{"formula": "AlBa₄O₈V", "sg": "Pc, no. 7", "xc": "ML-DD-RSH-CAM", "estimated VBM–CBM gap [eV]": 6.1}
{"formula": "Pt₃Ba gate on ZrO₂", "xc": "ML-r2SCAN", "remark": "a learned potential made the glass; this method failed a lab check", "eWF [eV]": 3.9}
{"formula": "C₁₆H₈F₂RhN₂O₄", "sg": "P1, no. 1", "xc": "ML-r2SCAN+rVV10", "estimated VBM–CBM gap [eV]": 1.3}
{"formula": "(001)-oriented Ag₃O₄P surface", "sg": "I-42m, no. 121", "xc": "ML-r2SCAN", "surface formation energy [J m⁻²]": 0.5}
{"formula": "BeK₂S₄Si", "sg": "Cc, no. 9", "xc": "ML-r2SCAN", "remark": "without LO-TO splitting", "top zone-centre optical mode [cm-1]": 641}
{"formula": "Mg4Zn4Ru7Pt", "sg": "Fddd", "xc": "ML-r2SCAN", "ΔEf [eV per atom]": -0.1}
{"formula": "amorphous Sb48La36Zr16 oxide", "xc": "ML-r2SCAN+rVV10", "remark": "a learned potential made the glass", "formation energy per atom (E_form) [eV per atom]": -2.7}
{"formula": "SiO₂(10-10) (P3₂21)/SrO(100) (Fm-3m) junction", "xc": "ML-r2SCAN+rVV10", "remark": "this method failed a lab check", "ideal work of separation (W_sep) [J m⁻²]": 2.4}
{"formula": "(100)-oriented Ag₂O₄W surface", "sg": "Fd-3m, no. 227", "xc": "ML-r2SCAN", "valence band maximum below the vacuum level [eV]": 6.1}
{"formula": "PdAs₂(111) (Pa-3)/SrCN₂(01-12) (R-3m) junction", "xc": "ML-r2SCAN+rVV10", "remark": "this method failed a lab check", "ideal work of separation (W_sep) [J m⁻²]": 0.8}
{"formula": "amorphous 58.5SiO₂–24.6CaO–9.9Y₂O₃–7B₂O₃ (mol%)", "xc": "ML-r2SCAN with HSE06's shift", "remark": "a learned potential made the glass; this method failed a lab check", "estimated Tauc gap [eV]": 6.6}
{"formula": "Mg5Rh2Ir", "sg": "I4/mmm", "xc": "ML-r2SCAN", "ρ(300 K) [uOhm cm]": 9}